Surrogate-model predictions

Compound  Symmetry  Case  Functional  Remark  Result
zircon-type hafnium orthosilicate  -  Feᵢ–Sc(Si) complex  estimated HSE06  -  binding energy of the complex for (Sc(Si)-Feᵢ) (q = -1) from Sc(Si) (q = -1) + Feᵢ (q = 0) (energy released on pairing) 0.39 eV
4H-carborundum  -  vacancy-mediated Nb diffusion on the Si sublattice, singly negative  estimated r2SCAN  -  migration barrier 4.37 eV
tetragonal strontium titanium oxide  -  interstitial Bi (Biᵢ) diffusion, net charge +5  ML-predicted HSE06  -  migration barrier 2.21 eV
diamond (carbon)  -  Ga(C)–Au(C) complex  ML-predicted HSE06  shallow levels aren't counted  trap level E_t − E_v (−2/−1) 3.43 eV
rutile stannic oxide  -  Coᵢ–Te(O) complex  surrogate HSE06  shallow levels aren't counted  trap depth E_c − E_t (+3/+4) 2.38 eV
zinc-blende Si₀.₅Ge₀.₅  No. 216  Sb(Si)–In(Ge) complex, atomically ordered alloy  ML-HSE06  -  binding energy of the complex for E_F at midgap (energy released on pairing) 0.5 eV
rutile titania  No. 136  Nᵢ–Mnᵢ complex  ML-predicted HSE06  shallow levels aren't counted  trap level E_t − E_v (+3/+4) 1.57 eV
wurtzite aluminium nitride  No. 186  I(N)–Hf(Al) complex  ML-estimated HSE06  shallow levels aren't counted  trap level E_t − E_v (+1/+2) 3.59 eV